Surrogate-model predictions

PtS (101) grown on RuP$_{2}$ (001) by ML-r2SCAN+rVV10 => interfacial work of separation 1.91 J m⁻²
Zr (0001) grown on AcOBr (001) by ML-r2SCAN+rVV10 (remark: this method failed a lab check: work of separation) => interfacial work of separation 0.63 J m⁻²
P-3m1 TiTe2(0001) on P63/mmc K3As(0001) by ML-r2SCAN+rVV10 (remark: this method failed a lab check: work of separation) => interfacial work of separation 0.51 J m⁻²
AuSn (10-11) grown on Ti$_{4}$O$_{5}$ (001) by ML-r2SCAN+rVV10 => interfacial work of separation 1.43 J m⁻²
NdZn (110) grown on RbHoSe$_{2}$ (10-14) by ML-r2SCAN+rVV10 (remark: this method failed a lab check: work of separation) => interfacial work of separation 1.1 J m⁻²
RbI (100) grown on ZnSnAs$_{2}$ (100) by ML-r2SCAN+rVV10 => interfacial work of separation 0.18 J m⁻²
TaC (100) grown on BeO (10-10) by ML-r2SCAN+rVV10 (remark: this method failed a lab check: work of separation) => interfacial work of separation 0.76 J m⁻²
WTe$_{2}$ (001) grown on ThN (111) by ML-r2SCAN+rVV10 => interfacial work of separation 1.88 J m⁻²
Pr$_{2}$O$_{2}$S (0001) grown on Si (110) by ML-r2SCAN+rVV10 => interfacial work of separation 1.25 J m⁻²
Fd-3m SrPd2(111) on P-31m Ta2N(10-10) by ML-r2SCAN+rVV10 => interfacial work of separation 2.58 J m⁻²
LiBr (100) grown on Li$_{3}$N (11-20) by ML-r2SCAN+rVV10 => interfacial work of separation 0.76 J m⁻²
ScAl$_{3}$ (100) grown on FeP$_{2}$ (010) by ML-r2SCAN+rVV10 (remark: this method failed a lab check: work of separation) => interfacial work of separation 2.22 J m⁻²